crystal  symmetry  method  formation energy with spin-orbit coupling [eV/atom]
rhombohedral S9 Te3 Ti6 Zn2  R3m, #160  ML-r²SCAN+rVV10  -1.3